Approximate values from a learned model for known or invented materials.

ML-r²SCAN+rVV10 run on Nb₅Si₃(110)/NiSb(0001) junction (remark: this method failed a lab check) finished: separation work = 4.08 J m⁻²
ML-r²SCAN+rVV10 run on cubic CdS(110)/NbRuSb(100) junction (remark: this method failed a lab check) finished: separation work = 1.65 J m⁻²